* Na6Mg(SO4)4 (space group P21/c), (100) surface: ML-DFT-r2SCAN ionization energy 6.56 eV
* TlInTeO6 (space group P321), (10-12) surface: ML-r2SCAN+rVV10 ionization energy 7.09 eV
* Ba$_{4}$O$_{6}$Zr (01$\bar{1}$2) surface (space group R$\bar{3}$c): ML-DFT-r2SCAN ionization energy 2.80 eV
* CZrS4 (space group P-1), (01-1) surface: ML-r2SCAN+rVV10 ionization energy 6.33 eV
* Hg$_{9}$Mn$_{3}$S$_{18}$Sb$_{4}$ (102) surface (space group I$\bar{4}$2m): ML-DFT-r2SCAN ionization energy 5.39 eV
* CsSb (011) surface (space group P2$_{1}$/c): ML-r2SCAN+rVV10 ionization energy 2.24 eV
* BiO$_{5}$Sc$_{2}$ (12$\bar{3}$) surface (space group Pc): ML-DFT-r2SCAN ionization energy 5.77 eV
* AgO$_{8}$Ta$_{3}$ (101) surface (space group Ibam): ML-DFT-r2SCAN ionization energy 6.90 eV
* AlHf2TaO8 (space group P-3), (11-21) surface: ML-DFT-r2SCAN ionization energy 7.25 eV
* NiYBaO4(001) (space group P-1, #2): ML-DFT-r2SCAN ionization energy 3.28 eV
* AlInTe$_{3}$ (010) surface (space group Cc): ML-r2SCAN+rVV10 ionization energy 5.26 eV
* BaBiBrO$_{2}$ (010) surface (space group Cmcm): ML-DFT-r2SCAN ionization energy 6.12 eV